{"formula": "Ba2TiO4 (dibarium titanate)", "sg": "P21/c, No. 14", "case": "Bi at the O position (Bi_O)", "xc": "ML-r²SCAN with HSE06 band edges", "remark": "further charges may be stable", "transition level above valence band (+1/0) [eV]": 3.1}
{"formula": "CrGeTe3 (chromium germanium tritelluride)", "sg": "P-31m, No. 162", "case": "N at the Te position (N_Te)", "xc": "ML-r²SCAN with HSE06 band edges", "remark": "further charges may be stable", "transition level above valence band (+1/0) [eV]": 0.0}
{"formula": "BaGa4O7 (barium gallium oxide)", "sg": "Pmn21, No. 31", "case": "Si at the Ga position (Si_Ga)", "xc": "ML-r²SCAN with HSE06 band edges", "remark": "further charges may be stable", "transition level above valence band (+1/0) [eV]": 4.6}
{"formula": "RbSn2F5 (rubidium tin fluoride)", "sg": "I4/mcm, No. 140", "case": "F monovacancy (V_F)", "xc": "ML-r²SCAN+rVV10 with HSE06 band edges", "remark": "further charges may be stable", "transition level above valence band (+1/0) [eV]": 3.0}
{"formula": "Ge4Se9", "sg": "Pca21, No. 29", "case": "Cl at the Se position (Cl_Se)", "xc": "ML-r²SCAN+rVV10 with HSE06 band edges", "remark": "further charges may be stable", "transition level above valence band (+1/0) [eV]": 1.2}
{"formula": "Pr2NbSbO8", "sg": "I-4m2, No. 119", "case": "native Nb interstitial (Nb_i)", "xc": "ML-r²SCAN with HSE06 band edges", "remark": "further charges may be stable; 4f levels left out", "transition level above valence band (+1/0) [eV]": 3.9}
{"formula": "Sr5MgTe6", "sg": "C2/m", "case": "interstitial Sr", "xc": "ML-r²SCAN+rVV10 with HSE06 band edges", "remark": "further charges may be stable", "transition level above valence band (+1/0) [eV]": 2.3}
{"formula": "AuOF", "sg": "R-3, No. 148", "case": "N at the O position (N_O)", "xc": "ML-hybrid DFT (HSE06)", "remark": "further charges may be stable", "transition level above valence band (+1/0) [eV]": 0.2}
{"formula": "AgScSe2 (silver scandium selenide)", "sg": "P-3m1, No. 164", "case": "Ge at the Sc position (Ge_Sc)", "xc": "ML-hybrid DFT (HSE06)", "remark": "further charges may be stable", "transition level above valence band (+1/0) [eV]": 0.4}
{"formula": "NaTlCu2F8 (sodium thallium copper fluoride)", "sg": "I422, No. 97", "case": "Pr at the Tl position (Pr_Tl)", "xc": "ML-r²SCAN with HSE06 band edges", "remark": "further charges may be stable; 4f levels left out", "transition level above valence band (+1/0) [eV]": 1.0}
{"formula": "HfO2", "sg": "Pca21", "case": "F on O's site", "xc": "ML-r²SCAN with HSE06 band edges", "remark": "further charges may be stable", "transition level above valence band (+1/0) [eV]": 5.5}
{"formula": "BaNiMo2O8 (barium nickel molybdenum oxide)", "sg": "R-3, No. 148", "case": "Co at the Mo position (Co_Mo)", "xc": "ML-r²SCAN with HSE06 band edges", "remark": "further charges may be stable", "transition level above valence band (+1/0) [eV]": 1.4}
{"formula": "La2SiO5 (lanthanum monosilicate)", "sg": "C2/c, No. 15", "case": "Zr at the La position (Zr_La)", "xc": "ML-hybrid DFT (HSE06)", "remark": "further charges may be stable", "transition level above valence band (+1/0) [eV]": 5.5}
{"formula": "Zn4SeS3", "sg": "R3m", "case": "As on Se's site", "xc": "ML-hybrid DFT (HSE06)", "remark": "further charges may be stable", "transition level above valence band (+1/0) [eV]": 0.1}
{"formula": "ZrSbPdF11", "sg": "P-1", "case": "Hg on Pd's site", "xc": "ML-hybrid DFT (HSE06)", "remark": "further charges may be stable", "transition level above valence band (+1/0) [eV]": 0.7}
{"formula": "MgCd3Se4 (magnesium cadmium selenide)", "sg": "Pmn21, No. 31", "case": "Se-on-Mg antisite (Se_Mg)", "xc": "ML-hybrid DFT (HSE06)", "remark": "further charges may be stable", "transition level above valence band (+1/0) [eV]": 0.6}